1. R-3m YOF(0001) on Fm-3m Ni(111), fit 2: ML-r2SCAN+rVV10 minimum interfacial distance 2.09 angstrom
2. ScSbO(001) surface (Pnma): ML-r2SCAN mean in-plane tensile surface stress 0.50 N/m
3. Bi3SnZr4TeP (R-3m): ML-r2SCAN+rVV10 elastic stiffness constant C12 46 GPa
4. C7H8As6O2Ru (P-1): ML-HSE06 estimated band gap including spin-orbit coupling 2.46 eV
5. CaTlI2Cl (Cmcm): ML-r2SCAN+rVV10 shifted to the HSE06 gap refractive index at 589 nm 2.13
6. B2P2O7F2 (P1): ML-r2SCAN lattice vibrational free energy at 50 K 113.4 meV per atom
7. GaZnO3 (Pna2_1): ML-r2SCAN+U D_calc 5.46 g/cc
8. NiAl(110)/PtCoO2(11−20) (delafossite type): ML-r2SCAN+rVV10 (remark: this method failed a lab check) equilibrium wetting angle θeq 69 deg
9. AgNi2S3 (P-3m1): ML-r2SCAN imaginary dielectric function ε2 (interband only) at 3 eV 10.9
10. Zn3Mg2Cu2P4 (Cc): ML-r2SCAN frequency of the most intense IR-active phonon 264 cm⁻¹
11. BaAs2O6 (P6_3/mcm): ML-r2SCAN estimated change in the smallest direct energy gap per unit volumetric strain -7.32 eV
12. Zn3Ru2Ca2 (C2/m): ML-r2SCAN Debye velocity 2.53 km s⁻¹